Surrogate-model predictions

## Pd (001)/Ta2B (101) (CuAl2 structure)
ML-r²SCAN+rVV10 results
remark: this method has passed no lab check, and failed one on pairs that react
work of separation: 4.95 J m-2

## Pm-3m NiAl(110) on Fd-3m Si(110)
ML-r²SCAN+rVV10 results
remark: this method failed a lab check: work of separation
work of separation: 2.67 J m-2

## I4/mmm MoSi2(001) on I4/mmm Ba2ZrS4(001)
ML-r²SCAN+rVV10 results
remark: this method failed a lab check: work of separation
work of separation: 0.94 J m-2

## film of cubic ZrRu (110) on hexagonal CuS (0001)
ML-r²SCAN+rVV10 results
work of separation: 3.08 J m-2

## P63/mcm Ti5Si3(10-10) on Fm-3m NbN(100)
ML-r²SCAN+rVV10 results
work of separation: 3.58 J m-2

## film of hexagonal LaGa2 (10-11) on cubic Fe (100)
ML-r²SCAN+rVV10 results
work of separation: 2.8 J m-2

## Pb (111)/La2O3 (0001) (A-type sesquioxide structure)
ML-r²SCAN+rVV10 results
remark: this method failed a lab check: a work of adhesion's change between two substrates
work of separation: 0.42 J m-2

## Pnma NiGe(101) on Pnnm CaBr2(110)
ML-r²SCAN+rVV10 results
remark: this method failed a lab check: work of separation
work of separation: 0.42 J m-2

## film of monoclinic Hf2Te (001) on antiperovskite K3OI (100)
ML-r²SCAN+rVV10 results
remark: this method failed a lab check: work of separation
work of separation: 1.27 J m-2

## P4/nmm ZrSiSe(001) on Pmmn Ag3Sn(100)
ML-r²SCAN+rVV10 results
work of separation: 0.62 J m-2

## film of delafossite PtCoO2 (0001) on cubic Nb3Sn (111)
ML-r²SCAN+rVV10 results
work of separation: 5.86 J m-2

## R-3c LaCuO3(01-12) on Pm-3n Nb3Te(111)
ML-r²SCAN+rVV10 results
work of separation: 6.59 J m-2